Estimated by a model fitted to DFT

According to ML-predicted r2SCAN+rVV10, Fm-3m SrO(100) on F-43m ScNiBi(110) has a separation work of 0.95 J/m^2.
At the ML-predicted r2SCAN+rVV10 level, a Fddd Sc2Te3(001)/Fd-3m Ge(100) stack shows a separation work of 0.7 J/m^2.
At the ML-predicted r2SCAN+rVV10 level, a Pm-3m HoMg(100)/Pnma SrRuO3(010) stack shows a separation work of 5.78 J/m^2.
According to ML-predicted r2SCAN+rVV10, an I41/amd WB(112)/P-3m1 BaMg2P2(10-11) stack (remark: this method failed a lab check: work of separation) has a separation work of 1.34 J/m^2.